{"formula": "(1 1 1)-oriented Be3In2O6 surface", "sg": "Cmce", "xc": "ML-r2SCAN", "VBM depth below vacuum [eV]": 6.44}
{"formula": "(11-20)-oriented Ce2Mg3Ni3Sn2O14 surface", "sg": "R3", "xc": "ML-r2SCAN", "VBM depth below vacuum [eV]": 5.89}
{"formula": "(10-14)-oriented YAu3S3 surface", "sg": "R-3c", "xc": "ML-r2SCAN+rVV10", "VBM depth below vacuum [eV]": 5.68}
{"formula": "Fe4Cs2As3I5", "sg": "R3c", "case": "(01-12) surface", "xc": "ML-r2SCAN+rVV10", "VBM depth below vacuum [eV]": 4.75}
{"formula": "(1 0 -3)-oriented Li5Al10Nb3V2N20 surface", "sg": "P21", "xc": "ML-r2SCAN", "VBM depth below vacuum [eV]": 4.64}
{"formula": "(0 0 1)-oriented W3CrO12 surface", "sg": "P-1", "xc": "ML-r2SCAN+U+rVV10", "VBM depth below vacuum [eV]": 8.48}
{"formula": "(0001)-oriented Al3BC3 surface", "sg": "P-3c1", "xc": "ML-r2SCAN", "VBM depth below vacuum [eV]": 4.37}
{"formula": "(1 1 0)-oriented Na4Mg2TiSiO8 surface", "sg": "I-4c2", "xc": "ML-r2SCAN", "VBM depth below vacuum [eV]": 4.60}